Learned estimates of DFT results for real and hypothetical materials (not first-principles results):

With ML-r2SCAN+rVV10, we obtain for W(110) on ThO2(111) (fluorite structure) (remark: this method failed a lab check) an ideal work of separation (W_sep) of 1.5 J m⁻².
Calculations on K(110)/KBr(001) (rock salt structure) with ML-r2SCAN+rVV10 (remark: this method failed a lab check) yield an ideal work of separation (W_sep) of 0.2 J m⁻².
With ML-r2SCAN+rVV10, we obtain for Ni(111)/NbB(111) (CrB structure) (remark: this method failed a lab check) an ideal work of separation (W_sep) of 4.6 J m⁻².
Calculations on Ir(111)/CoSi2(110) (fluorite structure) with ML-r2SCAN+rVV10 (remark: this method failed a lab check) yield an ideal work of separation (W_sep) of 4.7 J m⁻².